Predictions of a model fitted to DFT for materials that may not exist

an ML model of a dielectric-dependent hybrid with spin–orbit coupling gives a LaGa0.75Sc0.25O3/K0.5Ag0.5Nb0.75Sb0.25O3 heterostructure (substrate: PbSnO3(001)) (remark: this method failed a lab check) a hole barrier from the first layer into the second of -0.2 eV. ML-r2SCAN meta-GGA gives tetragonal BaNiIr2N2 [P-4m2, no. 115] a plasma frequency of 5.0 eV. an ML model of a learned potential predicts that amorphous Ga51Ge37Se12 has a density of 4.8 g/cm³. ML-r2SCAN meta-GGA predicts that the (01-11) surface of Li14P2O3N6 [P-3] has an ionization potential of 3.3 eV. ML-HSE06 hybrid DFT gives the (010) surface of Ca2(TeO3)F2 [Pnma] (from the bulk band edges) an ionization potential of 7.2 eV. ML-r2SCAN meta-GGA predicts that the (111) orthorhombic magnesium titanium trioxide surface [Ibca, no. 73] has an ionization potential of 6.9 eV. ML-r2SCAN meta-GGA predicts that trigonal YSbMo2SO8 [P3m1, no. 156] has a hole mass of 8 m_e. ML-r2SCAN meta-GGA gives a Pt3Y gate on hafnium oxide (remark: a learned potential made the glass) a unrelaxed work of separation of 2.5 J/m². ML-HSE06 with spin–orbit coupling gives CdSe/CdS0.25Se0.75 on ZnTe(001) (remark: this method failed a lab check) a hole barrier from the first layer into the second of 0.1 eV. ML-r2SCAN+rVV10 predicts that the zirconium ditelluride/ML hafnium disulfide junction has a unrelaxed work of separation of 0.2 J/m². ML-r2SCAN meta-GGA gives amorphous B56H22Si15N7 at 2.358 g/cm³ (remark: a learned potential made the glass) a static dielectric constant of 14. ML-r2SCAN meta-GGA gives amorphous Si0.89Al0.11O1.367N0.385 (remark: a learned potential made the glass) a formation energy of -2.4 eV/atom. ML-r2SCAN+rVV10 with HSE06 band edges predicts that F-43m AlP(111)A on Immm Rb2PtS2(011) has a valence offset (film less substrate) of 0.1 eV. ML-r2SCAN meta-GGA gives a SrNi gate on silica (remark: a learned potential made the glass; this method failed a lab check) an effective work function of 2.9 eV. ML-r2SCAN meta-GGA predicts that orthorhombic dimagnesium germanide [Pnna, no. 52] has a bulk modulus of 54 GPa. ML-r2SCAN with hybrid band edges gives InGaAs2 with a La0.5Pr0.5O0.91P0.39 overlayer (remark: a learned potential made the glass; this method failed a lab check; 4f levels left out) an electron barrier of 1.9 eV.